Neural-network predictions (not first-principles results):

ML-r²SCAN+rVV10 with HSE06 band edges predicts that Fm3̄m CaS (100)/P3̄m1 CaMg₂As₂ (0001) has a valence band offset (CaS relative to CaMg₂As₂) of -1.91 eV. ML-r²SCAN+rVV10 with HSE06 band edges predicts that Immm CsS(011) on Fd-3m MgAl2O4(111) has a valence band offset (CsS relative to MgAl₂O₄) of 1.59 eV.